Task: estimate the ML-r²SCAN result for Li4CaMo3O12 (P2/c).
Answer: vibrational free energy at 50 K 72.3 meV per atom